Values estimated by a neural network for materials that may not exist

Calculations on amorphous Ge5Se44Te51 with ML-r2SCAN+rVV10 (remark: a learned potential made the glass) yield a Young's modulus E of 17 GPa. Calculations on silicon zinc potassium boron oxide glass (Si0.59Zn0.14K0.14B0.13O1.585) with ML-r2SCAN+rVV10 (remark: a learned potential made the glass) yield a Young's modulus E of 43 GPa. Calculations on aluminum indium tin oxide glass (Al0.37In0.38Sn0.25O1.625) with ML-r2SCAN+rVV10 (remark: a learned potential made the glass) yield a Young's modulus E of 126 GPa. Calculations on HfSiAlON glass (27.6 at.% Hf, 8.6 at.% Si, 2.7 at.% Al, 30.6 at.% O and 30.6 at.% N) with ML-r2SCAN+rVV10 (remark: a learned potential made the glass) yield a Young's modulus E of 161 GPa. With ML-r2SCAN+rVV10, we obtain for HfLaSiBaON glass (24.2 at.% Hf, 11.7 at.% La, 3.3 at.% Si, 2.5 at.% Ba, 25.1 at.% O and 33.3 at.% N) (remark: a learned potential made the glass) a Young's modulus E of 111 GPa. Calculations on amorphous Zr74Si17Ni9 with ML-r2SCAN (remark: a learned potential made the glass; the modulus is about 15% above a fully relaxed glass's) yield a Young's modulus E of 94 GPa. With ML-r2SCAN+rVV10, we obtain for Te-Se-Ge-Si glass (21 at.% Se, 14 at.% Ge and 10 at.% Si, balance Te) (remark: a learned potential made the glass) a Young's modulus E of 17 GPa. Calculations on tin silicon zinc oxide glass (Sn0.65Si0.21Zn0.14O1.86) with ML-r2SCAN+rVV10 (remark: a learned potential made the glass) yield a Young's modulus E of 106 GPa.